Cs3RbS2 (space group P-4m2) | ML-r2SCAN+rVV10 shifted to the HSE06 gap | estimated onset–gap separation (E_onset − E_gap): 0.44 eV
Cs2ZrI2Br4 (space group No. 12) | ML-r2SCAN+rVV10 | estimated direct band gap with SOC: 2.5 eV
B28H26Sn2 (space group P-1) | ML-r2SCAN+rVV10 | ΔE(VB1–VB2): 0.05 eV
ordered CdTe0.5S0.5 (space group No. 160), neutral missing S atom, S-rich chemical potentials | ML-r2SCAN meta-GGA | unrelaxed formation energy E_f: 3.7 eV
manganese gallium phosphide (MnGaP) (space group No. 62) | ML-r2SCAN meta-GGA | largest local spin moment inside an integration sphere: 2.8 Bohr magnetons
platinum oxide (PtO) (space group No. 166) | ML-r2SCAN meta-GGA | atomic volume: 13 A^3/atom
Nb2(SO4)3 (space group No. 12) | ML-r2SCAN+rVV10 | volumetric mass density: 3.4 g/cm^3
CaMg13 (space group P-3m1) | ML-r2SCAN meta-GGA | ε2^inter(3 eV): 3.0